These calculated values have been blurred a little, so none is exact

Tungsten at the hafnium position in HfO$_{2}$ (Pca2$_{1}$) was studied in approximate HSE, where its ε(1−/3−) − E$_{v}$ equals 5.02 eV.